Within ML-r²SCAN+U, CuNiMo₂O₈ (C2/m, no. 12) is found to have an average electron effective mass of 11 mₑ.